| formula | space group | system | theory | remark | result |
|---|---|---|---|---|---|
| orthorhombic IrCr₂C | Pnma, orthorhombic | (101) surface | an ML model of the study of adsorption in HSE06 (starting from r2SCAN's structures) | - | E_ads of CO (HSE06) -2.26 eV |
| copper (100)/1L arsenene junction | - | - | ML-r2SCAN+rVV10 | - | unrelaxed W_sep 1.23 J m⁻² |
| TiRhIrGa | F-43m | - | ML-r²SCAN | - | G-modulus 62 GPa |
| MnZn4Ag2SbPd14 | P4/mmm | - | ML-r²SCAN | - | plasma frequency ω_p 4.37 eV |
| amorphous (HfO₂)₀.₄₉₇(SiO₂)₀.₂₅₄(Al₂O₃)₀.₁₀₅(ZrO₂)₀.₁₄₄ | - | - | ML-r²SCAN | a learned potential made the glass | static dielectric constant 13.1 |
| monoclinic TaScSr₂O₆ | C2/m, monoclinic | - | ML-r²SCAN | without LO-TO splitting | highest Γ-point phonon frequency 847 cm^-1 |
| orthorhombic Bi₂Sn₂Ba | Cmcm, orthorhombic | (010) surface | ML-r²SCAN | - | work function Φ 3.78 eV |
| monoclinic NiN₂O₄ | P2₁/c, monoclinic | (001) surface, from the bulk band edges | ML-HSE | - | VBM depth below vacuum 8.27 eV |
| monoclinic ZnSnRh₃Y | Pm, monoclinic | - | ML-r²SCAN | - | compression modulus 149 GPa |
| amorphous (SiO₂)₀.₄₅₂(ZrO₂)₀.₄₁₈(B₂O₃)₀.₁₃ | - | - | ML-r2SCAN with HSE06's shift | a learned potential made the glass; this method failed a lab check | estimated Tauc bandgap E_g 5.67 eV |
| monoclinic C₁₀H₁₈O₅ | C2, monoclinic | (100) surface | ML-RPBE | - | OH adsorption energy (RPBE) 1.37 eV |
| largely disordered TiTl on amorphous HfO2 | - | - | ML-r²SCAN | a learned potential made the glass; this method failed a lab check | effective work function 3.68 eV |
| monoclinic Mo₂SrSO₉ | P2₁, monoclinic | (100) surface, from the bulk band edges | ML-HSE | - | VBM depth below vacuum 8.72 eV |
| orthorhombic AlGaBaTe₄ | Pmn2₁, orthorhombic | - | ML-r²SCAN | - | electronic contribution to the dielectric constant from r2SCAN 6.88 |
| hexagonal V₄U₂RbP₇ | P6̄m2, hexagonal | (0001) surface | ML-r²SCAN | - | surface energy γ 0.53 J m⁻² |
| Be₃Ga/a-SiO₂ gate stack | - | - | ML-r²SCAN | a learned potential made the glass; this method failed a lab check | effective work function 3.96 eV |